Surrogate-model predictions

formula  symmetry  system  theory  remark  result
monoclinic Ga$_{2}$O$_{3}$  -  cobalt–tin defect pair ($\mathrm{Co_{i}}$–$\mathrm{Sn_{Ga}}$)  ML-estimated DFT-HSE06  shallow levels aren't counted  triple donor level (3+/2+) above E$_{v}$ 2.06 eV
m-HfO$_{2}$  -  hydrogen–titanium defect pair ($\mathrm{H_{i}}$–$\mathrm{Ti_{Hf}}$)  ML-predicted DFT-HSE06  shallow levels aren't counted  triple acceptor level (2−/3−) above E$_{v}$ 5.58 eV
tetragonal SrTiO3  I4/mcm  Fe on Ti's site next to interstitial H  ML-predicted DFT-HSE06  shallow levels aren't counted  triple donor level (3+/2+) above E$_{v}$ 0.39 eV
ordered Hf$_{0.5}$Zr$_{0.5}$O$_{2}$  No. 7  oxygen–yttrium defect pair ($\mathrm{O_{i}}$–$\mathrm{Y_{Hf}}$), ordered alloy structure  ML-predicted DFT-HSE06  -  binding energy E$_{b}$ (energy cost of separating the pair) for $\mathrm{Y_{Hf}}^{-}$ + $\mathrm{O_{i}}^{2+}$ → ($\mathrm{Y_{Hf}}$-$\mathrm{O_{i}}$)$^{+}$ 0.7 eV
alpha-quartz O$_{2}$Si  No. 154  oxygen–beryllium defect pair ($\mathrm{O_{i}}$–$\mathrm{Be_{Si}}$)  ML-DFT-HSE06  shallow levels aren't counted  donor level (+/0) above E$_{v}$ 1.15 eV
monoclinic O$_{2}$Zr  No. 14  nitrogen–selenium defect pair ($\mathrm{N_{i}}$–$\mathrm{Se_{O}}$)  ML-DFT-HSE06  -  binding energy E$_{b}$ (energy cost of separating the pair) for $\mathrm{Se_{O}}^{2+}$ + $\mathrm{N_{i}}^{3+}$ → ($\mathrm{Se_{O}}$-$\mathrm{N_{i}}$)$^{5+}$ -0.08 eV
α-GaN  -  zirconium–germanium defect pair ($\mathrm{Zr_{Ga}}$–$\mathrm{Ge_{Ga}}$)  ML-DFT-HSE06  -  binding energy E$_{b}$ (energy cost of separating the pair) for $\mathrm{Ge_{Ga}}^{+}$ + $\mathrm{Zr_{Ga}}^{+}$ → ($\mathrm{Ge_{Ga}}$-$\mathrm{Zr_{Ga}}$)$^{2+}$ -0.42 eV
3C-CSi  -  diffusion of the $\mathrm{Mo_{C}}$-$\mathrm{V_{C}}$ complex, q=-1  estimated DFT-r2SCAN  -  migration barrier 4.66 eV
N$_{2}$OSi$_{2}$  No. 36  phosphorus–indium defect pair ($\mathrm{P_{Si}}$–$\mathrm{In_{Si}}$)  ML-predicted DFT-HSE06  shallow levels aren't counted  donor level (+/0) below E$_{c}$ 6.3 eV
bixbyite In$_{2}$O$_{3}$  No. 206  cobalt–carbon defect pair ($\mathrm{Co_{i}}$–$\mathrm{C_{i}}$)  ML-estimated DFT-HSE06  shallow levels aren't counted  transition level (5+/3+) above E$_{v}$ 1.26 eV
garnet Al$_{5}$O$_{12}$Y$_{3}$  -  interstitial tungsten ($\mathrm{W_{i}}$) diffusion, q=+2  surrogate DFT-r2SCAN  -  migration barrier 1.36 eV
zincblende AsGa  No. 216  vacancy–fluorine defect pair ($\mathrm{V_{As}}$–$\mathrm{F_{As}}$)  ML-DFT-HSE06  shallow levels aren't counted  donor level (+/0) below E$_{c}$ 0.47 eV